Estimated by a model fitted to DFT

With surrogate r2SCAN+rVV10, we obtain for MgAu(111) [Pm-3m] on Ru5Si3(110) [Pbam] a separation work of 2.86 J m-2.
Calculations on a Ce(001) coating on MoSi2(110) (molybdenum disilicide type) with surrogate r2SCAN+rVV10 (remark: this method has passed no lab check, and failed one on pairs that react) yield an ideal work of separation (W_sep) of 2.93 J m-2.
Calculations on Ti3AlC2(0001) [P6_3/mmc] on Pt(111) [Fm-3m] with surrogate r2SCAN+rVV10 yield a separation work of 6.04 J m-2.
Calculations on TmMg(100) [Pm-3m] on BaH2(100) [Pnma] with surrogate r2SCAN+rVV10 (remark: this method failed a lab check: work of separation) yield a separation work of 1.32 J m-2.